Surrogate-model predictions for possibly hypothetical materials (not calculations)

Formula  Space group  Functional  Result
KCuAl  Pccm  ML-r²SCAN, quasi-harmonic to first order  αV/3 at room temperature (r2SCAN) 24.8 ×10⁻⁶ K⁻¹
TlInSiF6  P3m1  ML-DFT-r2SCAN  αV/3 at room temperature 26.8 ×10⁻⁶ K⁻¹